crystal  symmetry  system  method  result
Ru2PdO6  P321, no. 150  (11-21) surface  ML-r2SCAN meta-GGA  adsorption energy of CH3 by r2SCAN -0.41 eV
Ti2MnC2H  P4/nmm, no. 129  (101) surface  ML-r2SCAN meta-GGA  adsorption energy of H2O by r2SCAN -0.61 eV
LiMoIn2  R3m, no. 160  (01-15) surface  ML-RPBE  adsorption energy of C by RPBE 2.30 eV
LaCrGe3  P6_3/mmc, no. 194  (10-12) surface  ML-RPBE  adsorption energy of Cl by RPBE -1.51 eV
FePd6Au  C2/m, no. 12  (001) surface  ML-RPBE  adsorption energy of H by RPBE -0.29 eV
AgRuIS2  Cmc2_1, no. 36  (110) surface  ML-RPBE  adsorption energy of CH3 by RPBE 1.03 eV
Mg9RuAu8In5Ge4  I-4m2, no. 119  (100) surface  ML-RPBE  adsorption energy of H by RPBE -0.12 eV
Ti2GeO2  Pnma  (001) surface  ML-r2SCAN meta-GGA  adsorption energy of NH3 by r2SCAN -0.97 eV
Sr24PaV15O64  R3m  (11-20) surface  ML-RPBE  adsorption energy of O by RPBE 2.35 eV
CdZn2Te3  Cc  (010) surface  an ML model of the study of adsorption in HSE06+D4 (starting from r²SCAN's structures)  adsorption energy of O by HSE06+D4 2.00 eV
SrPdPtGa2  P4/nmm, no. 129  (001) surface  ML-RPBE  adsorption energy of S by RPBE -1.67 eV
BaMg2Au2  I4/mmm, no. 139  (112) surface  ML-RPBE  adsorption energy of OH by RPBE -1.48 eV
FeAu2Ti2  P4/mmm, no. 123  (115) surface  an ML model of the study of adsorption in HSE06+D4 (starting from r²SCAN's structures)  adsorption energy of OH by HSE06+D4 -1.94 eV
HfCrB4  Cmmm, no. 65  (131) surface  an ML model of the study of adsorption in HSE06+D4 (starting from r²SCAN's structures)  adsorption energy of CH3 by HSE06+D4 -0.41 eV
Rb2TiW4O15  P-4  (210) surface  ML-RPBE  adsorption energy of H by RPBE -0.25 eV
Ca4V  I4_1/amd, no. 141  (101) surface  ML-RPBE  adsorption energy of CO by RPBE -1.68 eV
BIrNb2O8  Cmm2, no. 35  (010) surface  ML-RPBE  adsorption energy of COOH by RPBE -0.71 eV
Ti3N4 (titanium(IV) nitride)  C2/m, no. 12  (100) surface  an ML model of the study of adsorption in HSE06 (starting from r²SCAN+rVV10's structures)  adsorption energy of CO by HSE06 -0.76 eV
Pd6Sn2B  P-62m, no. 189  (0001) surface  an ML model of the study of adsorption in HSE06 (starting from r²SCAN's structures)  adsorption energy of OH by HSE06 0.13 eV
MgAgGe2  Pmc2_1, no. 26  (100) surface  ML-RPBE  adsorption energy of C by RPBE 3.62 eV
Cd3Bi24ThTe24S4  R3m, no. 160  (0001) surface  ML-RPBE  adsorption energy of H by RPBE 0.11 eV
Cd4Pd5  I4/mmm, no. 139  (301) surface  an ML model of the study of adsorption in HSE06 (starting from r²SCAN's structures)  adsorption energy of N by HSE06 1.86 eV
W3Au2B2  P-3m1, no. 164  (0001) surface  ML-RPBE  adsorption energy of N by RPBE 2.56 eV
Rh3Co4Al  P4/mmm, no. 123  (100) surface  ML-RPBE  adsorption energy of N by RPBE -0.36 eV
TaBeB  P6_3/mmc, no. 194  (0001) surface  ML-r2SCAN meta-GGA  adsorption energy of CO by r2SCAN -3.11 eV
Fe4Pt5  I4/mmm, no. 139  (301) surface  an ML model of the study of adsorption in HSE06 (starting from r²SCAN's structures)  adsorption energy of H by HSE06 -0.61 eV
YAgZn2  Pnma, no. 62  (001) surface  ML-RPBE  adsorption energy of C by RPBE 2.35 eV
Zn2CrSiPt2  Pmn21  (010) surface  an ML model of the study of adsorption in HSE06 (starting from r²SCAN+rVV10's structures)  adsorption energy of CO by HSE06 -0.94 eV
Rh2Ti3Se3  R-3, no. 148  (10-11) surface  ML-RPBE  adsorption energy of O by RPBE -1.06 eV
NiPS  Pca2_1, no. 29  (100) surface  ML-RPBE  adsorption energy of H by RPBE -0.04 eV
Hf8Rh3Ag  P4/mmm, no. 123  (001) surface  an ML model of the study of adsorption in HSE06+D4 (starting from r²SCAN's structures)  adsorption energy of CO by HSE06+D4 -3.34 eV
DyPdGa2  Cmcm, no. 63  (010) surface  ML-RPBE  adsorption energy of CH3 by RPBE 0.81 eV